These calculated values have been blurred a little, so none is exact

SnO2 (P42/mnm), vacancy-mediated Hf diffusion, rutile, on Sn's site, paired with a vacancy of Sn, charge -4 | approximate r2SCAN (remark: r2SCAN's barrier changed by -0.36 eV from the smaller supercell to the larger, so it may not be converged in the cell's size) | migration barrier (along [0 0 1]): 3.45 eV
In2O3 (Ia-3), Ge migration by the interstitial mechanism, bixbyite, charge +4 | approximate r2SCAN (remark: r2SCAN's barrier changed by -0.67 eV from the smaller supercell to the larger, so it may not be converged in the cell's size) | hopping barrier for long-range diffusion (in all three dimensions): 1.79 eV
Hf0.5Zr0.5O2 in hafnia's polar orthorhombic form, with Hf and Zr in alternate (001) planes, V_Hf-H_i complex | approximate HSE06 (remark: the host may rearrange around v_Hf–H_i(+2); a lower state of v_Hf–H_i(+2) may be missing; v_Hf(0) can rearrange into a lower defect; the host may rearrange around v_Hf(0); v_Hf can rearrange into a lower defect) | energy lowering upon pairing, v_Hf(0) + H_i(+1) + h⁺ → v_Hf–H_i(+2): 1.11 eV
InGaZnO4 (P2/m), Sn on In's site next to Sn on In's site, an ordered alloy | approximate HSE06 | binding energy with the Fermi level at mid-gap: -0.42 eV
wurtzite BeO, V_Be-V_Be pair | approximate HSE06 (remark: v_Be–v_Be(+1) can rearrange into a lower defect; the host may rearrange around v_Be–v_Be(+1); v_Be–v_Be can rearrange into a lower defect) | binding energy associated with v_Be(0) + v_Be(+1) → v_Be–v_Be(+1): 0.54 eV
zircon-type HfSiO4, Si substituting for Hf beside B on the Si site | approximate HSE06 | stabilization energy of the pair in B_Si(0) + Si_Hf(0) → B_Si–Si_Hf(0): 1.34 eV
monoclinic ZrO2 (P21/c), N-on-O substitution as a nearest neighbour of a single Ta atom replacing Zr | approximate HSE06 | binding energy of the pair in charge state -1: 0.19 eV
wurtzite GaN, one Fe atom in place of a host Ga atom and Be at a site normally held by Ga on neighbouring sites | approximate HSE06 | transition level above valence band (0/-1): 0.97 eV
h-BN (P63/mmc), Mg at a site normally held by B paired with the Si_B substitutional defect at nearest-neighbour distance | approximate HSE06 (remark: the host may rearrange around Mg_B–Si_B(-1)) | 0/-1 charge-state transition energy above the VBM: 3.88 eV
α-Al2O3, complex of a Mg_Al substitution and Ti on the Al site | approximate HSE06 | ε(0/-1) above the valence band maximum: 4.7 eV
4H-SiC, B_C-B_C pair | approximate HSE06 | charge-neutral pair binding energy: 0.61 eV
wurtzite AlN (P63mc), Y_Al-V_N pair | approximate HSE06 | Fermi-level-dependent binding energy at mid-gap: 1.13 eV
Si (Fd-3m), Sb migration by the interstitial mechanism, diamond-cubic, charge +1 | approximate r2SCAN (remark: In r2SCAN a form with the displaced host atom further from the guest, or the host further rearranged, lies up to 0.3 eV below the lowest compact form) | migration barrier (in all three dimensions): 1.03 eV
bulk 2H-MoS2, Nb in place of one Mo atom beside Cl in place of one S atom | approximate HSE06 | thermodynamic 0/-1 level above the valence band: 1.41 eV
orthorhombic Si2N2O, first-neighbour pair formed by Al at a site normally held by Si and C occupying one N site | approximate HSE06 (remark: the host may rearrange around Al_Si–C_N(+2)) | defect-pair binding energy for Al_Si(+1) + C_N(+1) → Al_Si–C_N(+2): 2.3 eV
cubic Y2O3 (Ia-3), Al_Y-Si_Y complex | approximate HSE06 (remark: some electrons of Al_Y–Si_Y(-2) may be the host's own) | position of the -1/-2 level above the VBM: 5.39 eV
hexagonal La2O3, interstitial O | approximate HSE06 | position of the 0/-2 level above the VBM: 1.7 eV
zinc-blende GaAs (F-43m), zinc replacing a gallium atom beside silicon replacing an arsenic atom | approximate HSE06 | transition level above valence band (-1/-2): 0.43 eV
monoclinic HfO2, Nb_Hf-V_Hf complex | approximate HSE06 (remark: Nb_Hf–v_Hf(-4) may not be converged; Nb_Hf–v_Hf can rearrange into a lower defect; v_Hf(-4) may not be converged) | binding energy of the complex formed via Nb_Hf(0) + v_Hf(-4) → Nb_Hf–v_Hf(-4): 0.42 eV
alpha-quartz SiO2, extra, interstitial Na atom beside S in place of one O atom | approximate HSE06 (remark: the host may rearrange around Na_i(-1)) | energy released by the reaction S_O(0) + Na_i(-1) → S_O–Na_i(-1): 1.03 eV
zinc-blende ZnTe, N substituting for Te paired with a Zn vacancy | approximate HSE06 (remark: N_Te–v_Zn(+1) can rearrange into a lower defect; the host may rearrange around N_Te–v_Zn(+1); N_Te–v_Zn can rearrange into a lower defect) | fixed-charge binding energy for N_Te(-1) + v_Zn(0) + 2 h⁺ → N_Te–v_Zn(+1): 0.37 eV
rutile TiO2, Mg-on-Ti substitution and substitutional Nb on the Ti site side by side | approximate HSE06 (remark: sensitive to the host's soft mode) | binding energy with the Fermi level at the host's own trapped electron's level: -0.02 eV